formula; space group; system; functional; result
Sr2AgScO4 (strontium silver scandium oxide); P4/mmm; -; ML-DFT-r2SCAN; clamped-ion permittivity ε∞ computed with the r2SCAN functional 4.29
MgO7RaSrZr2; P-1; neutral zirconium vacancy defect, under zirconium-rich conditions; ML-DFT-r2SCAN; energy of formation 15.16 eV
intermetallic Sc4Pd2ZnGa; R-3m; -; ML-DFT-r2SCAN; ΔEf -0.72 eV atom⁻¹
Y2Rh5SnSi2 (yttrium rhodium tin silicide); P4/mbm; -; ML-DFT-r2SCAN; modulus of rigidity 72 GPa